| Compound | Symmetry | Functional | Reflectance at 450 nm [%] |
|---|---|---|---|
| Sr2Zn4AlMg3 | P-4m2 | ML-DFT (r2SCAN) | 57.4 |
| La2MnAl3 | R-3m | ML-DFT (r2SCAN) | 58.9 |
| orthorhombic GaRu$_6$Nb$_5$ | Immm | ML-DFT (r2SCAN) | 59.4 |
| Sr3Zn3Al8 | Immm | ML-DFT (r2SCAN) | 65.9 |
| Zr5Sr2Sb2 | Cmce | ML-DFT (r2SCAN) | 43.8 |
| trigonal Nb$_4$Ge$_2$CN | P$\bar{3}$m1 | ML-DFT (r2SCAN) | 51.4 |
| TiAs2-type HfSb$_2$ | - | ML-DFT (r2SCAN) | 52.1 |
| InNi9Al2 | P4/mmm | ML-DFT (r2SCAN) | 59.5 |
| Ca2Cu5Ga2Sb | P4/mbm | ML-DFT (r2SCAN) | 52.6 |
| hexagonal Y$_5$GeSb$_3$ | P6$_3$/mcm | ML-DFT (r2SCAN) | 41.7 |
| orthorhombic CoMoTa$_2$ | Cmmm | ML-DFT (r2SCAN) | 56.6 |
| cubic Co$_4$Cu$_3$ZnO$_{12}$ | Im$\bar{3}$ | ML-r2SCAN+U | 35.1 |